Estimated by a model fitted to DFT

{"compound": "alpha-quartz O2Si", "system": "F interstitial defect next to a K interstitial defect", "method": "estimated hybrid DFT (HSE06)", "remark": "shallow levels aren't counted", "transition level below conduction band (0/-2) [eV]": 0.37}
{"compound": "HfO2", "space_group": "Pca21", "system": "Mg on Hf's site next to interstitial Be", "method": "surrogate hybrid DFT (HSE06)", "remark": "shallow levels aren't counted", "transition level below conduction band (-2/-4) [eV]": 0.24}